About these data: all values are estimated by a machine-learned model of the named method and are neither calculated nor measured. Some random noise has been added.

Our ML-predicted HSE06 estimate of the binding energy (neutral pair relative to its separate neutral parts, positive if bound) for an extra Na atom between lattice sites immediately neighbouring Bi on the Si sublattice in Si is about 0.1 eV.
In ML-predicted HSE06, the capture energy (drop in energy on adding one neutral interstitial to the neutral cluster) associated with the Ru interstitial trapped by a complex of one vacancy and two Te on adjoining lattice sites in Si is 2.34 eV.
Note on one Sc atom in place of a host Ge atom and Nb at a site normally held by Ge on neighbouring sites in SiGe, ordered as zinc blende (the real alloy is random): pair dissociation energy (energy needed to split the neutral pair into isolated neutral defects) with ML-predicted HSE06 is 1.56 eV.
Our ML-predicted HSE06 estimate of the binding energy (drop in energy from two distant neutral defects to one neutral pair) for S occupying one Ge site immediately neighbouring the F interstitial in SiGe (F-43m) is 2.15 eV.
The ML-predicted HSE06 binding energy (drop in energy from two distant neutral defects to one neutral pair) for a complex of W on the Si sublattice and Cd substituting for Ge at nearest-neighbour separation in SiGe, ordered as zinc blende (the real alloy is random) is -0.18 eV.
At the ML-predicted HSE06 level, the defect-defect binding energy for the first-neighbour pair formed by an interstitial Cu atom and an interstitial Zn atom in SiGe (F-43m) (remark: all defects neutral) is 0.5 eV.
The ML-predicted HSE06 interstitial trapping energy for a single Zn2V defect in Ge with one Fe atom in an interstitial position attached (remark: all defects neutral) is 1.8 eV.
The ML-predicted HSE06 prediction for the total binding energy (energy released on assembling the neutral cluster from isolated neutral defects) of a vacant site bordered by two Mg and two N in substitutional positions in Si (Fd-3m) is about 6.8 eV.
For a system consisting of one Pt atom in place of a host Si atom adjacent to S at an interstitial site in SiGe, ordered as zinc blende (the real alloy is random), the ML-predicted HSE06 neutral complex binding energy is 0.43 eV.
The ML-predicted HSE06 binding energy (neutral pair relative to its separate neutral parts, positive if bound) for the first-neighbour pair formed by one Cd atom in place of a host Ge atom and the S interstitial in Ge (Fd-3m) is about 1.5 eV.
For a single C atom replacing Ge next to P occupying one Si site in SiGe, ordered as zinc blende (the real alloy is random) (remark: all defects neutral), we find the ML-predicted HSE06 pairwise binding energy to be 0.26 eV.
In the case of Si with substitutional Na on the Si site sitting right next to the C interstitial (remark: all defects neutral), the pairwise binding energy from ML-predicted HSE06 is 3.22 eV.
Going by ML-predicted HSE06, the defect-defect binding energy for a complex of Be occupying one Si site and an empty Si lattice site at nearest-neighbour separation in SiGe (remark: all defects neutral) should be 0.61 eV.
ML-predicted HSE06 neutral binding energy (referenced to the two isolated neutral defects, positive if pairing is favoured) for SiGe containing Ag on the Si sublattice and Au on the Ge sublattice as nearest neighbours: 0.9 eV.
System: Sb substituting for Si directly beside Pt at an interstitial site in Si (remark: all defects neutral); functional: ML-predicted HSE06; pair binding energy: about 0.6 eV.
Result for an extra Co atom between lattice sites and the F-on-Ge substitution in adjacent positions in the germanium lattice, ML-predicted HSE06 level, pair binding strength (energy by which the neutral pair lies below its separate neutral constituents): 2.3 eV.
The ML-predicted HSE06 prediction for the binding energy of substitutional Zr and substitutional vanadium on the Ge site side by side in germanium (remark: all defects neutral) is about 1.6 eV.
With exchange and correlation described by ML-predicted HSE06, the binding energy (cost of moving the two defects far apart, all species neutral) for Sn on the Si sublattice immediately neighbouring Sc on the Si sublattice in Si (Fd-3m) is 0.7 eV.
